These calculated values have been blurred a little, so none is exact.

The approximate DFT-HSE06 functional places the barrier to long-range migration in three dimensions for Cr interstitial migration in rock-salt magnesium monoxide (Fm-3m, no. 225, 1+ charge state, unpaired electrons: 5) at about 0.11 eV.
Based on approximate DFT-r2SCAN, the transition level (−/3−) above Ev for a Si substitutional on Al next to a La substitutional on Al in α-aluminum(III) oxide (R-3c, no. 167) (remark: some electrons of La_Al–Si_Al(-3) may be the host's own) is estimated at about 6.63 eV.
For barium in molybdenum at 650 K, the free energy of solute segregation to grain boundaries expected from approximate DFT-r2SCAN is about -2.61 eV.
The approximate DFT-r2SCAN number for the pairing energy for Mg_Al (q = -1) + N_O (q = +4) -> (Mg_Al–N_O) (q = +3) (> 0 is attractive) of Mg on Al's site next to N on O's site in rhombohedral LaAlO3 (R-3c) is about 0.99 eV.
As for In2Se3-tet on MoSi2N4, the CBO (In₂Se₃-tet relative to MoSi₂N₄) with approximate r²SCAN+rVV10 with HSE06 band edges comes out at -0.69 eV.
For a Zr substitutional on Al next to a C substitutional on N in wurtzite aluminium nitride, the approximate DFT-r2SCAN minimum energy found with respect to the nearest pair for charge 0 and defect–defect distance 4.37 Å is 0.43 eV.
The value we adopt for the approximate r²SCAN+rVV10 with HSE06 band edges p-SBH of a hexagonal Zr₅Al₃C(10-11)/trigonal selenium(10-10) Schottky contact (remark: this method failed a lab check: a barrier's change between two metals on one substrate) is about 0.17 eV.
With the approximate DFT-r2SCAN functional, the minimum energy found with respect to the nearest pair for charge +2 and defect–defect distance 4.44 Å for a Cl substitutional on S next to a Cl substitutional on S in 2H-moly disulfide (P6₃/mmc, no. 194) (remark: Cl_S–Cl_S(+2) has its parts in two layers) works out to 0.3 eV.
Modelling a Sr substitutional on Hf next to a N substitutional on O in monoclinic hafnium(IV) oxide (P2₁/c, no. 14) with approximate DFT-r2SCAN, one finds that the minimum energy found with respect to the nearest pair for charge -3 and defect–defect distance 4.36 Å is about -0.30 eV.
Note on the AlAs₁₋ₓSbₓ (x = 0.5)/In₀.₁₂₅Al₀.₈₇₅As₀.₅Sb₀.₅ interface on AlAs₀.₅Sb₀.₅(001): CBO (In₀.₁₂₅Al₀.₈₇₅As₀.₅Sb₀.₅ relative to AlAs₀.₅Sb₀.₅) with approximate HSE06 with spin–orbit coupling is 0.08 eV.
Question: For crystalline Rh3Ti on amorphous Al2O3 with 4.5 O/nm² between them (remark: a learned potential made the glass), what is the unrelaxed work of separation in approximate DFT-r2SCAN? Answer: 2.82 J/m².
The approximate DFT-HSE06 triple acceptor level (2−/3−) above Ev for Nb on Hf's site next to Si on Hf's site in monoclinic HfO2 (P21/c) is about 4.80 eV.
